These calculated values have been blurred a little, so none is exact.

According to approximate HSE06 hybrid DFT, the shift of the band offsets (Si0.5Ge0.5 less Ge) for the Si0.5Ge0.5/Ge(001) heterojunction with an interfacial Ge or Si atom replaced by C (1.55×10¹⁴ per cm²) (remark: the alloy is an ordered stand-in) equals about 0.0 eV.
Based on approximate r2SCAN meta-GGA, the shift of the band offsets (In0.5Al0.5As less InP) for Sb replacing As or P at the interface of In0.5Al0.5As grown on InP(001) (1.43×10¹⁴ per cm²) is estimated at about 0.0 eV.
Density functional theory with approximate r2SCAN meta-GGA puts the shift of the band offsets (Al0.5Ga0.5As less GaAs) for P in place of As at the interface of Al0.5Ga0.5As on GaAs(001) (0.78×10¹⁴ per cm²) at 0.02 eV.
The approximate r2SCAN meta-GGA number for the shift of the band offsets (Ge less Si) of C replacing Ge or Si at the interface between Ge and the Si(001) substrate (0.84×10¹⁴ per cm²) is about 0.02 eV.
With approximate r2SCAN meta-GGA, the shift of the band offsets (In0.25Ga0.75N less GaN) for substitutional As on the N site at the In0.25Ga0.75N/GaN(0001) interface (0.71×10¹⁴ per cm²) is -0.05 eV.
